The numbers that follow are not calculations or measurements: all are machine-learned estimates of what the specified method would give. Some random noise has been added.

The estimated r2SCAN+rVV10 value of the work of adhesion (energy per area to part the interface into relaxed surfaces, leaving the impurity where the energy is lower) for Sb(0001) bonded to S-ended Ti2SC(0001) (211 MAX structure) with H at 9.4 atoms per nm² in between (remark: this method has passed no lab check, and failed one on pairs that react) is 0.41 J/m2.
If you need the relaxed work of separation (impurity left on the energetically preferred surface) for the Ru(0001)/V-ended aluminium diboride-type VB2(0001) interface with 1/4 ML of S (remark: not checked against measurements), estimated r2SCAN gives about 2.5 J/m².
In the estimated r2SCAN description of interstitial Cl placed at the VH2-on-Si(001) interface (remark: an idealized interface), the interfacial segregation energy is about -4.07 eV.
What does estimated r2SCAN+rVV10 give for the work of separation (relaxed separated slabs minus the joined interface, per unit area, with the impurity on its preferred side) of rock salt-type VN(001) covered first with a sheet density of 6.6e14 Al atoms per cm² and then with CuPd(110) (remark: this method has passed no lab check, and failed one on pairs that react)? 2.19 J/m².
The estimated r2SCAN functional places the minimum segregation energy (interface minus semiconductor interior, at the most favourable site) for In on the Si sublattice at the interface that Si(001) forms with amorphous SnO2 (remark: an idealized interface; a learned potential made the glass) at about -0.2 eV.
The dopant segregation energy (best interface site relative to the semiconductor interior, negative if the interface is preferred) for Zn on the Si sublattice at the boundary between Si(110) and a film of TaC (remark: an idealized interface), according to estimated r2SCAN, is -1.86 eV.
What does estimated HSE06 give for the stepwise interstitial binding energy of one Co atom in an interstitial position attached to a monovacancy with one As substituted in its first shell in Si (remark: all defects neutral)? 4.2 eV.
Result for one Hf atom in an interstitial position at the interface between amorphous La0.9Ga0.1O1.5 and SiGe(001) (remark: an idealized interface; a learned potential made the glass), estimated r2SCAN level, best-site segregation energy: -7.5 eV.
This section concerns a single Al atom replacing Si at the junction of HfGe (FeB type) and SiGe(001) (remark: an idealized interface), whose dopant segregation energy (best interface site relative to the semiconductor interior, negative if the interface is preferred) in estimated r2SCAN is -0.3 eV.
Q: What is the estimated r2SCAN minimum segregation energy (interface minus semiconductor interior, at the most favourable site) for Sb substituting for Si at the junction of ScNiSi and Si(001) (remark: an idealized interface)? A: about -0.9 eV.
Property: impurity-modified work of separation; system: TiO2-ended cubic perovskite-type SrTiO3(001) coated with NiAl(110), with 7.7 atoms of N per square nanometre at the boundary (remark: this method failed a lab check: a work of adhesion's change between two substrates); estimated r2SCAN+rVV10 value: 1.90 J/m².
